| Compound | Symmetry | System | Theory | Remark | Result |
|---|---|---|---|---|---|
| GaN/Sr0.6Si0.4O1.4 interface | - | - | ML-r2SCAN with hybrid band edges | a learned potential made the glass; this method failed a lab check | CBM of the insulator relative to the semiconductor 2.27 eV |
| amorphous N51Al49 oxynitride with 19% N | - | - | ML-r2SCAN+rVV10 | a learned potential made the glass | density 3.33 g/cm³ |
| amorphous Si90Al10 oxynitride with 66% N | - | - | ML-r2SCAN with HSE06's shift | a learned potential made the glass; this method failed a lab check | predicted Tauc-plot optical bandgap 4.95 eV |
| a-Si-Y-O-N (cation ratio Si:Y = 50:50, N/(N+O) = 0.16) | - | - | ML-r2SCAN with HSE06's shift | a learned potential made the glass; this method failed a lab check | predicted Tauc-plot optical bandgap 5.04 eV |
| γ-aluminium hydride | - | - | ML-r2SCAN | - | modulus of rigidity 33.0 GPa |
| a-Si-Al-La-O-N (cation ratio Si:Al:La = 53:42:5, N/(N+O) = 0.23) | - | - | ML-r2SCAN | a learned potential made the glass | ΔE_form -2.56 eV per atom |
| monoclinic Cr2WO8 | Cm | W_i, in the growth that favours it most | ML-r2SCAN with HSE06 band edges | further charges may be stable | formation energy ΔEf with the Fermi level at the center of the bandgap 2.82 eV |
| NiSb on amorphous Al2O3 | - | - | ML-r2SCAN | a learned potential made the glass; this method failed a lab check | effective metal work function 4.77 eV |
| monoclinic Sr15Si2Sn4Sb12As6 | C2/c | - | ML-r2SCAN | - | ΔEf -0.98 eV per atom |
| Tl (10-10)/Bi2Te3 monolayer contact | - | - | ML-r2SCAN+rVV10 with HSE06 band edges | this method failed a lab check | n-type Schottky barrier -0.81 eV |
| orthorhombic Au2Mn5Ga | Pbam | - | ML-r2SCAN | - | predicted band gap 0.00 eV |
| β-Al0.5In0.25Ga1.25O3/β-(LuxGa1−x)2O3 (x = 0.75) heterojunction, coherently strained to (010)-oriented β-AlIn0.5Ga0.5O3 | - | - | an ML model of a dielectric-dependent hybrid+SOC | this method failed a lab check | VBM of the first layer relative to the second layer -0.39 eV |
| I4/mcm TiSb2(101) on Fm-3m MgO(100) | - | - | ML-r2SCAN+rVV10 with HSE06 band edges | this method failed a lab check | n-type Schottky barrier 3.48 eV |
| triclinic C14H24F4N4Ti | P-1 | - | ML-r2SCAN and r2SCAN+rVV10 | - | εs 4.28 |
| 2L-Pt2SbTe2 | - | - | ML-r2SCAN+rVV10 | this method failed a lab check | separation energy per unit area 0.559 J m⁻² |
| tetragonal Ca2Cu3AuGe4 | P-4m2 | - | ML-r2SCAN | - | predicted band gap 0.00 eV |